Surrogate-model predictions for possibly hypothetical materials:

Calculations on cubic GdIr2 (No. 227) with ML-r²SCAN yield a spin polarization P of the electric current of -1 %. With ML-r²SCAN, we obtain for tetragonal AgFe2Pd (No. 123) a spin polarization P of the electric current of 48 %. Calculations on tetragonal Ni12Sc3V (No. 123) with ML-r²SCAN yield a spin polarization P of the electric current of -5 %. With ML-r²SCAN, we obtain for Ti8CrIn3As8O4 (Amm2) a spin polarization P of the electric current of -18 %. Calculations on Cu2NiCr (P21/c) with ML-r²SCAN yield a spin polarization P of the electric current of 12 %. With ML-r²SCAN, we obtain for MoTc2Si (Ama2) a spin polarization P of the electric current of 1 %. Calculations on orthorhombic Co16Ni3RhZr4 (No. 63) with ML-r²SCAN yield a spin polarization P of the electric current of 51 %. Calculations on Y2Co12As7 (P-6) with ML-r²SCAN yield a spin polarization P of the electric current of 61 %. With ML-r²SCAN, we obtain for orthorhombic Gd2ZnZr4 (No. 65) a spin polarization P of the electric current of 0 %. With ML-r²SCAN, we obtain for MnNi7 (Fm-3m) a spin polarization P of the electric current of 52 %. Calculations on tetragonal Au3RuZn12 (No. 123) with ML-r²SCAN yield a spin polarization P of the electric current of 17 %. Calculations on triclinic Co3La2O9Sr (No. 2) with ML-r2SCAN+U yield a spin polarization P of the electric current of 100 %. With ML-r²SCAN, we obtain for orthorhombic BeIrNi14 (No. 51) a spin polarization P of the electric current of 44 %. Calculations on hexagonal CuSb2Y6 (No. 189) with ML-r2SCAN+rVV10 yield a spin polarization P of the electric current of 53 %. Calculations on triclinic GaMnNa2O6 (No. 2) with ML-r2SCAN+U yield a spin polarization P of the electric current of 97 %. With ML-r²SCAN, we obtain for In2Co9Ni9Se2S2 (P4/mmm) a spin polarization P of the electric current of 39 %. With ML-r2SCAN+rVV10, we obtain for trigonal iridium diselenide (No. 164) a spin polarization P of the electric current of 8 %. With ML-r²SCAN, we obtain for tetragonal Ag14La7Ru5Sc7V3 (No. 123) a spin polarization P of the electric current of -12 %. Calculations on MnCo3W2N6 (P-3m1) with ML-r²SCAN yield a spin polarization P of the electric current of -6 %. With ML-r²SCAN, we obtain for TiFe4B (P6/mmm) a spin polarization P of the electric current of 36 %. Calculations on trigonal NbV8W3 (No. 156) with ML-r²SCAN yield a spin polarization P of the electric current of -9 %. Calculations on cubic AgMg3O12V4 (No. 204) with ML-r²SCAN yield a spin polarization P of the electric current of 100 %. With ML-r²SCAN, we obtain for triclinic CeGe3LaMg3 (No. 1) a spin polarization P of the electric current of 3 %. Calculations on orthorhombic LiNi2Pr2 (No. 71) with ML-r²SCAN (remark: 4f moments left out) yield a spin polarization P of the electric current of 3 %. Calculations on monoclinic BeCu3Se12Zr5 (No. 12) with ML-r²SCAN yield a spin polarization P of the electric current of 7 %. Calculations on MnCr3Hg4Te16 (R-3m) with ML-r2SCAN+rVV10 yield a spin polarization P of the electric current of 6 %. Calculations on cubic FeGeMoRh (No. 216) with ML-r²SCAN yield a spin polarization P of the electric current of 8 %. With ML-r²SCAN, we obtain for tetragonal CaNi6Si (No. 123) a spin polarization P of the electric current of 21 %. Calculations on cubic MnPd7 (No. 225) with ML-r²SCAN yield a spin polarization P of the electric current of 14 %. With ML-r²SCAN, we obtain for monoclinic CCaFe2ScSn2 (No. 8) a spin polarization P of the electric current of 20 %. Calculations on CrAg14Te (Cm) with ML-r²SCAN yield a spin polarization P of the electric current of 7 %. Calculations on monoclinic AgBa3Fe (No. 11) with ML-r²SCAN yield a spin polarization P of the electric current of 16 %.